Machine-learning estimates, not calculations

At the ML-predicted HSE06 level, the first-neighbour pair formed by the La monovacancy and an interstitial Be atom in A-type La2O3 shows a binding energy (positive if they attract) (v_La(-3) + Be_i(0) → v_La–Be_i(-3)) of 0.66 eV. At the surrogate HSE06 level, interstitial Cu next to interstitial Li in monoclinic ZrO2 [P21/c] (remark: shallow levels aren't counted) shows a transition level below conduction band (+3/+2) of 3.1 eV. According to surrogate HSE06, the first-neighbour pair formed by the Zn_Si substitutional defect and interstitial Na in diamond cubic Si has an equilibrium binding energy at the conduction band's bottom of 1.12 eV. According to ML-predicted r2SCAN, Co interstitial, q = +1 in TiO2 [I41/amd] (anatase) has a hopping barrier for long-range diffusion of 0.88 eV. According to ML-estimated r2SCAN, Ar(i) [0] in HfZrO4 [Pc] (ordered ferroelectric) has a migration barrier of 1.49 eV. At the ML-HSE06 level, interstitially diffusing P [-1] in ZnSe [F-43m] (zinc-blende) shows a rate-limiting migration barrier of 0.88 eV. According to ML-predicted HSE06, As replacing a N atom paired with a Ge_Al substitution in wurtzite AlN has a binding energy (attraction positive) for As_N(0) + Ge_Al(+1) → As_N–Ge_Al(+1) of 0.43 eV. According to ML-HSE06, a Cu interstitial beside Ti at a Hf site in monoclinic HfO2 has a binding energy, neutral complex from neutral partners of 2.06 eV. At the surrogate HSE06 level, a complex of Ni replacing a Ga atom and P replacing a N atom in wurtzite GaN [P63mc] (remark: shallow levels aren't counted) shows a distance of the 0/-1 level below the conduction band of 1.81 eV. According to estimated HSE06, Be at a site normally held by Al paired with H at an interstitial site at nearest-neighbour distance in alpha-Al2O3 [R-3c] has a neutral complex dissociation energy of 6.12 eV. At the ML-estimated HSE06 level, a single Ga atom replacing Mg next to one Ni atom in an interstitial position in rock-salt MgO shows a E_B (neutral) of 0.68 eV. According to ML-predicted HSE06, a single N interstitial as a nearest neighbour of Sr substituting for Si in β-Si3N4 (remark: shallow levels aren't counted) has a ε(-3/-5) − E_V of 4.64 eV. At the ML-estimated HSE06 level, Mg on C's site next to interstitial F in cubic diamond (C) (remark: shallow levels aren't counted) shows a 0/-1 thermodynamic level (from VBM) of 1.85 eV. According to surrogate HSE06, Zn replacing a Ga atom paired with interstitial O in zinc-blende GaAs has a reaction energy gain for Zn_Ga(-1) + O_i(0) → Zn_Ga–O_i(-1) of 0.03 eV. According to ML-HSE06, F on Si's site next to interstitial F in 4H-SiC has a complex binding energy, F_Si(+1) + F_i(-1) → F_Si–F_i(0) of 2.83 eV. At the ML-predicted r2SCAN level, the Nb_In-V_In pair with charge -2 in In2O3 [Ia-3] (bixbyite) shows a migration energy of 2.84 eV. At the ML-HSE06 level, a nearest-neighbor pair of a vacant In site and O substituting for Zn in crystalline InGaZnO4, with Ga and Zn ordered in rows shows a binding energy (positive if they attract) (O_Zn(+2) + v_In(0) → O_Zn–v_In(+2)) of 0.78 eV. At the ML-HSE06 level, the Cd_Al-Sb_Al pair in rhombohedral LaAlO3 (remark: shallow levels aren't counted) shows a transition level above valence band (+1/-1) of 3.96 eV. According to ML-predicted HSE06, the Ba_Si-Cu_i pair in alpha-quartz SiO2 [P3221] has a E_B (neutral) of 6.73 eV. According to ML-HSE06, a complex of substitutional Ta on the Ca site and the Sc_Ca substitutional defect at nearest-neighbour separation in CaF2 [Fm-3m] has a fixed-charge binding energy (q = -1) of 0.94 eV. According to surrogate HSE06, Nb on Ga's site next to a vacancy of O in monoclinic Ga2O3 (remark: shallow levels aren't counted) has a distance of the +4/+2 level below the conduction band of 1.99 eV. At the ML-estimated HSE06 level, S on Ge's site next to Zn on Ge's site in germanium shows a binding energy (positive if they attract) (between neutral defects) of 2.47 eV. At the surrogate HSE06 level, Y replacing a Zn atom beside a Nb_Zn substitution in wurtzite ZnO shows a binding energy for Nb_Zn(+3) + Y_Zn(+1) → Nb_Zn–Y_Zn(+4) of -1.23 eV. At the estimated HSE06 level, a single Ni atom replacing Ge paired with K substituting for Ge at nearest-neighbour distance in α-quartz GeO2 [P3121] (remark: shallow levels aren't counted) shows a location of ε(-2/-3) above the valence band edge of 3.35 eV. According to surrogate HSE06, Y on In's site next to interstitial Fe in zinc-blende InP (remark: shallow levels aren't counted) has a location of ε(+2/+1) above the valence band edge of 0.23 eV.